Neural-network predictions for materials that may not exist:

Mg(0001) on ZrSiO4(101) (zircon structure) by ML-r2SCAN+rVV10 (remark: this method failed a lab check) → work of separation 1.05 J/m^2
LiGe2Br5 (Imm2) by ML-r2SCAN+rVV10 (remark: without LO-TO splitting) → top zone-centre optical mode 277 1/cm
Na2CsP11 (P21), Cs_Na + Na_Cs antisite pair, charge: 0 by ML-r2SCAN+rVV10 → energy cost of swapping two nearby atoms 0.54 eV
AlPSb (Sb content 75%)/GaSb interface on InP(001) by ML-HSE06+SOC (remark: this method failed a lab check) → valence-band edge of AlP0.25Sb0.75 above that of GaSb -0.72 eV